# Values estimated by a neural network for known or invented materials

Crystal & Symmetry & Functional & Hole mass [m_e] \\
\hline
LiMn2Cl6 & P1 & ML-r²SCAN+U+rVV10 & 7.0 \\
C5H4LiNO3S & P-1 & ML-r²SCAN+rVV10 & 9.4 \\
TiAuBr4 & P2/m & ML-r²SCAN+rVV10 & 1.76 \\
C20H14OS & P21/m & ML-r²SCAN+rVV10 & 5.8 \\
SbInO3 & Pnma & ML-r2SCAN meta-GGA & 1.98 \\
Mn2NpBr4Cl2 & P-1 & ML-r²SCAN+rVV10 & 10.6 \\
Rb2AgBr3 & Pnma & ML-r²SCAN+rVV10 & 4.4 \\
RbLiSrCl4 & P21/m & ML-r²SCAN+rVV10 & 2.06 \\
TiVO4 & C2/m & ML-r²SCAN+U & 5.7 \\
Mg2B10O17 & P-1 & ML-r2SCAN meta-GGA & 9.1 \\
CaLaYTe2C & P63mc & ML-r2SCAN meta-GGA & 0.55 \\
NaMg3Ti7SiO16 & P1 & ML-r²SCAN+U & 14.9 \\
Li2V(SO4)F3 & Pbcn & ML-r²SCAN+U & 14.3 \\
Rb6NaHg3H13 & P-1 & ML-r2SCAN meta-GGA & 2.87 \\
Rb3Y2ScTe6 & C2/m & ML-r²SCAN+rVV10 & 0.49 \\
Pu2NiScO6 & Cc & ML-r²SCAN+U & 17.6 \\
Mg3N4 & Fdd2 & ML-r²SCAN+rVV10 & 2.34 \\
Zn2SiO4 (zinc orthosilicate) & Fddd & ML-r2SCAN meta-GGA & 2.76 \\
C16H19IO3S & P-1 & ML-r²SCAN+rVV10 & 9.7 \\
N2H3ClOS & Pnma & ML-r²SCAN+rVV10 & 4.1 \\
HfBH4·H2O & P21/c & ML-r²SCAN+rVV10 & 1.90 \\
KYZrO4 & P-421m & ML-r2SCAN meta-GGA & 3.7 \\
PmP2O6Br & P-1 & ML-r²SCAN+rVV10 & 3.5 \\
LiMoSb2O8 & Cmmm & ML-r²SCAN+U & 5.7 \\
Na4NiPtO6 & C2 & ML-r²SCAN+U & 5.1 \\
KInB2S2O11 & P21 & ML-r2SCAN meta-GGA & 17.0 \\
MgMnCdGeCl8 & Fmm2 & ML-r²SCAN+U+rVV10 & 1.91 \\
Y2CdSe2S2 & Immm & ML-r²SCAN+rVV10 & 0.73 \\
C9H7AgN2 & P21 & ML-r²SCAN+rVV10 & 4.2 \\
PbZr(NO2)4·H2O & P21/c & ML-r2SCAN meta-GGA & 2.86 \\
MnZr(BO3)2 & R-3 & ML-r²SCAN+U & 5.3 \\
La4Mg2Zr2Ta2O17 & Cmc21 & ML-r2SCAN meta-GGA & 5.1 \\